Predictions of a model fitted to DFT

With ML-r2SCAN+U, we obtain for CuDy2Ge4O12 in P-1 (remark: 4f moments left out) a magnon bandwidth of 2.31 meV.
Calculations on Na2HfSb2 in P-3m1 with ML-r2SCAN yield an atomic volume of 28.1 Å³ per atom.